At the ML-r2SCAN level, Er₅NiS₄ (space group I4/m) shows a reflectance (λ = 650 nm) of 41.3 %. According to ML-r2SCAN, CuCr4VS8 (space group R3m) has a reflectance (λ = 650 nm) of 31.8 %. At the ML-r2SCAN level, Ba₃Rh₆PtB₂ (space group R3̄m) shows a reflectance (λ = 650 nm) of 52.6 %. At the ML-r2SCAN level, Ti3Nb2Rh2 (space group I4/mmm) shows a reflectance (λ = 650 nm) of 64.9 %. According to ML-r2SCAN, Al3Cu4Ir (space group C2/m) has a reflectance (λ = 650 nm) of 58.9 %. At the ML-r2SCAN+rVV10 level, Ca₂LaSr (space group Cmcm) shows a reflectance (λ = 650 nm) of 65.9 %. At the ML-r2SCAN level, Mg₃CuZn₂ (space group P4/mmm) shows a reflectance (λ = 650 nm) of 88.0 %. At the ML-r2SCAN level, SiAg2AuSeS3 (space group P-3m1) shows a reflectance (λ = 650 nm) of 16.6 %. At the ML-r2SCAN level, Co₄Sb₃TeP₈PdRu₃ (space group P4mm) shows a reflectance (λ = 650 nm) of 48.8 %. According to ML-r2SCAN+rVV10, Ca₂IrO (space group R3m) has a reflectance (λ = 650 nm) of 37.7 %. According to ML-r2SCAN, BaSc₂C₂ (space group P4/mbm) has a reflectance (λ = 650 nm) of 39.6 %. According to ML-r2SCAN, IrPd₂Zn₃ (space group Cmmm) has a reflectance (λ = 650 nm) of 57.5 %.